Machine-learning estimates, not calculations

Pt (100) (Fm-3m) on a Rb<sub>2</sub>O (111) (Fm-3m) substrate; ML-r2SCAN+rVV10 (remark: this method failed a lab check: work of separation); work of separation 0.91 J/m²
P6/mmm YCu5(0001) on Pbca PdSe2(001); ML-r2SCAN+rVV10 (remark: this method failed a lab check: work of separation); work of separation 1.96 J/m²
Hf<sub>2</sub>S (10-12) (P6<sub>3</sub>/mmc) on a NbGe<sub>2</sub> (0001) (P6<sub>2</sub>22) substrate; ML-r2SCAN+rVV10; work of separation 3.39 J/m²
W<sub>5</sub>Si<sub>3</sub> (101) (I4/mcm) on a BaCu<sub>4</sub>S<sub>3</sub> (010) (Cmcm) substrate; ML-r2SCAN+rVV10 (remark: this method failed a lab check: work of separation); work of separation 1.39 J/m²
Cmcm ZrSi2(010) on P4/nmm HfSiS(001); ML-r2SCAN+rVV10; work of separation 2.5 J/m²
Pm-3n Mo3Ga(110) on I4/mcm CoSn2(101); ML-r2SCAN+rVV10; work of separation 3.28 J/m²
ZnSe (100) (F-43m) on a KMnF<sub>3</sub> (100) (Pm-3m) substrate; ML-r2SCAN+rVV10; work of separation 0.86 J/m²
Pd (111)/TaN-terminated TaN (11−21) (ε-TaN structure) stack; ML-r2SCAN+rVV10 (remark: this method has passed no lab check, and failed one on pairs that react); work of separation 3.83 J/m²
P63/mmc Hf(0001) on R-3m Sr3P2O8(01-12); ML-r2SCAN+rVV10 (remark: this method failed a lab check: work of separation); work of separation 1.51 J/m²
DyH<sub>2</sub> (110) (Fm-3m) on a Zn (0001) (P6<sub>3</sub>/mmc) substrate; ML-r2SCAN+rVV10; work of separation 1.4 J/m²
Pt (100) (Fm-3m) on a NiB (111) (Cmcm) substrate; ML-r2SCAN+rVV10; work of separation 4.33 J/m²
W(110) on ScPO4(100) (zircon structure); ML-r2SCAN+rVV10 (remark: this method failed a lab check: a work of adhesion's change between two substrates); work of separation 1.01 J/m²